Estimates, from a fitted model

For each compound: ML-estimated band gap energy [electronvolts]; ML-estimated room-temperature thermal conductivity [W/(m K)]
BaB$_{6}$H$_{8}$O$_{14}$ | 6.8 2.07
NiPbCa$_{3}$O$_{6}$ | 2.2 1.81
Na$_{2}$CdGe$_{1.98}$Si$_{0.02}$S$_{6}$ | 2.8 1.16
ScO$_{6}$PCa$_{2}$ | 5.1 4.05
Zn$_{4.87}$GaSn$_{0.13}$O$_{7}$ | 3.1 12.4
YbNa$_{3}$P$_{2}$S$_{8}$ | 2.3 1.28
SnSe$_{1.96}$S$_{0.04}$ | 1.2 4.55
CuCsI$_{3}$ | 1.5 0.415